1. Ga5Zn4CsSe12 (space group P1, No. 1): ML-r2SCAN+rVV10 bulk modulus B_0 40.1 GPa